Mg3SO6 [R-3], Mg and S on each other's sites, charge: 0
functional: ML-r2SCAN
energy to exchange two nearby atoms: 4.5 eV

Bi3Ga2PdSr3 [R3m, No. 160], (Ga_Sr + Sr_Ga) defect complex, charge: 0
functional: ML-r2SCAN
energy to exchange two nearby atoms: 1.8 eV

CsGaSbTe4Pb4 [P-31c], Pb and Ga on each other's sites, charge: 0
functional: ML-r²SCAN+rVV10
energy to exchange two nearby atoms: 0.5 eV

Co3O8Zn2 [P4332, No. 212], (Zn_Co + Co_Zn) defect complex, charge: 0
functional: ML-r2SCAN
energy to exchange two nearby atoms: 1.1 eV